Estimates, from a fitted model

# ML-estimated average atomic volume [Å³]
Ba3Y2SrAs2O12 14.9
C9.9Ca0.1H8N14O10 10.5
LaK3O2 (P42/mnm) 31
NaCs2BP2 (C2/m) 32
TiAg2H6C4Cl2F6 13.3
Ba0.98Sr0.02Gd2ZnO5 (Pnma) 14.4
Ba2NaSiHO4 15.2
Ga3RbTe2O6F6 14.5
NdCdHO3 12.7
BaSbS3 28
MoMgGa (P-62m) 16.7
Ru2V2Li2Ba6O17 (P63/mmc) 14.0
RbNbSe5AsCl 28
Ga3TbB4O12 9.5
Ce2Mn3As7Au9 (P-6) 19.3
Ba3As4Pb2O11 18.0
Ca0.59Y0.32F2.41 (Fm-3m) 13.1
Li0.2Mg0.8 22
TlSi6H2Br4N2Cl4 25
Ti10Sb3S12Br12O7 25
cesium orthoborate 23
BaLuGaCuO5 12.8
MnNb2F12 14.8
NaTl3Sb2S5 26